Neither calculated nor measured, every value below is a machine-learned model's estimate of what the named method would find. Some random noise has been added.

For a system consisting of the Fe_Sc substitutional defect and an extra Hf atom between lattice sites side by side in Sc2O3, the ML-HSE06 complex binding energy (sum of the two neutral formation energies minus that of the neutral pair) is 5.0 eV.
For the neutral-state binding energy of the first-neighbour pair formed by one Te atom in place of a host O atom and Sc at an interstitial site in rutile SnO2, ML-HSE06 yields 0.36 eV.
Modelling the Bi-on-In substitution as a nearest neighbour of Au at an interstitial site in bixbyite In2O3 with ML-HSE06, one finds that the association energy (energy released on pairing, with all species neutral) is 1.52 eV.
If you need the pair binding energy (neutral charge states, negative if unbound) for rutile SnO2 with one F atom in an interstitial position sitting right next to the La_Sn substitutional defect, ML-HSE06 gives 0.9 eV.
Estimated neutral-pair binding energy for an interstitial F atom next to an extra Li atom between lattice sites in GaP (ML-HSE06): 1.62 eV.
